Estimates from a network trained on simulations for possibly hypothetical materials (not simulated directly).

ML-r2SCAN+rVV10 with HSE06 band edges run on Pt(111)/BeAl₂O₄(101) finished: Schottky barrier to the conduction band = 5.38 eV
ML-hybrid DFT (HSE06) run on LiYMo₂O₈ (lithium yttrium molybdate) [I-4m2] finished: estimated VBM–CBM gap = 4.87 eV
ML-DFT (r2SCAN) run on K₂PaWO₆ [Fm-3m] finished: plasma frequency = 2.44 eV
ML-DFT (r2SCAN) run on Be₃Sb₂PdO₁₀ [R-3m], (01-12) facet finished: IP = 7.39 eV
ML-DFT (PBEsol) run on FeTaTe₄ [Pmn2₁] finished: ρ(300 K) = 115 μΩ·cm
ML-DFT (r2SCAN) run on Na₂GaAlO₄ [C2/m], temperature: 300 finished: direction-averaged phonon thermal conductivity of the isotopically pure crystal at 300 K from the Boltzmann transport equation with r2SCAN = 14.0 W/(m K)
ML-DFT (r2SCAN) run on LaPd2Zn2 [I4/mmm], (101) surface finished: surface formation energy = 1.21 J/m2
ML-r2SCAN+rVV10 run on K2Mg3(CO3)3Cl2 [P63/mmc] finished: shear modulus G = 27.7 GPa
ML-hybrid DFT (HSE06) run on Ba₂Pd₄Bi₃Sb [P-4m2] finished: estimated VBM–CBM gap = 0.00 eV
ML-r2SCAN+rVV10 run on Na₄PbGe₂O₆ [P-42m] (remark: without LO-TO splitting) finished: maximum zone-center phonon frequency (no LO-TO splitting) = 783 cm^-1
ML-DFT (r2SCAN) run on RhPTe [P2₁3] finished: effective mass of electrons = 1.23 m_0
ML-RPBE run on Zr₆V₄InW₂C₁₁ [Pm-3m], (210) facet finished: DFT-RPBE adsorption energy E_ads of H = -0.62 eV
ML-r2SCAN+rVV10 with HSE06 band edges run on Ta(110)/La₂O₃(0001) finished: Schottky barrier to the conduction band = 1.10 eV
ML-r2SCAN+rVV10 run on LuAuBi₂ [P4/nmm], (001) facet finished: surface formation energy = 0.60 J/m2
ML-DFT (r2SCAN) run on amorphous S69Sr31 oxynitride with 11% N (remark: a learned potential made the glass) finished: ΔE_form = -2.30 eV/atom
ML-DFT (r2SCAN) run on K6AlZn2 [P-62m] finished: plasma frequency = 2.55 eV
ML-DFT (r2SCAN) run on Mg2Cu on BP(001) finished: interfacial energy = 0.77 J/m2
ML-r2SCAN+rVV10 run on cubic CdTe(110) on a hexagonal LiO(10-12) substrate, fit 2 (remark: this method failed a lab check) finished: work of separation = 0.65 J/m2
ML-r2SCAN with HSE06 band edges run on SrBi2Ta2O9 [Cmc21], Ti on Ta's site, in the growth that favours it most (remark: further charges may be stable) finished: defect formation energy E^f for a mid-gap Fermi level = 0.27 eV
an ML model of a dielectric-dependent hybrid+SOC run on AgNbO3/LaGaO3 on NdGaO3(001) (remark: this method failed a lab check) finished: conduction band offset (LaGaO₃ relative to AgNbO₃) = 2.68 eV
ML-r2SCAN+rVV10 with HSE06 band edges run on cubic SrCl₂(111)/cubic Ge(110), fit 4 finished: valence band offset (SrCl₂ relative to Ge) = -3.81 eV
ML-DFT (r2SCAN) run on In₄MoAs₃N₂ [P-6m2], pair of As_In and In_As antisite defects, charge: 0 finished: E_f (close antisite pair) = 1.42 eV
ML-hybrid DFT (HSE06) run on BaGe₄O₉ (barium tetragermanate) [P321], Ba interstitial (Baᵢ) (remark: further charges may be stable) finished: (1+/0) thermodynamic transition level above the valence band edge = 4.94 eV
ML-DFT (r2SCAN) run on Y₃CaZn [Cmme] finished: plasma frequency = 1.80 eV